A fitted model's guesses for materials that may not exist (not calculations).

Task: estimate the ML-r²SCAN+rVV10 result for the (010) CsLaZnTe₃ surface (Cmcm).
Answer: ionization potential (IP) 3.29 eV

Task: estimate the ML-DFT-r2SCAN result for Nb3La on amorphous ZrO2 with 4.5 O/nm² between them (remark: a learned potential made the glass).
Answer: work per unit area to separate the interface without relaxation 3.46 J/m²

Task: estimate the ML-r²SCAN+U result for Tl₂ZnSnO₆ (Ibca).
Answer: average linear thermal expansion coefficient at room temperature 8.5 ppm/K

Q: What does ML-r²SCAN+rVV10 give for Fm-3m Ag(111) on I41/a SrWO4(101), fit 3 (remark: this method failed a lab check)?
A: The ideal work of separation is 0.47 J/m².

Q: What does ML-rev-vdW-DF2 give for Bi₃AsTe₃Se₃ (R3m)?
A: The formation energy is -0.21 eV per atom.

Task: estimate the ML model of a dielectric-dependent hybrid + spin-orbit coupling result for the LaGaO₃/Bi₀.₅La₀.₅ScO₃ interface, coherently strained to (001)-oriented SrSnO₃ (remark: this method failed a lab check).
Answer: conduction band offset ΔEc (positive if lower in LaGaO₃) -0.75 eV

Task: estimate the ML-r²SCAN+rVV10 result for a tetragonal Sr₃SiO₅ (101)/orthorhombic SrSi₆N₈ (010) stack (remark: this method failed a lab check).
Answer: ideal work of separation 2.26 J/m²

Task: estimate the ML-r²SCAN+rVV10 result for ZnSnGeO₅ (P1).
Answer: estimated bandgap 2.17 eV